Approximate values from a learned model for known or invented materials (not calculations)

At the ML-DFT-r2SCAN level, orthorhombic Ca$_3$IrO$_5$ (Pcca) shows a formation energy from the elements of -2.42 eV atom⁻¹.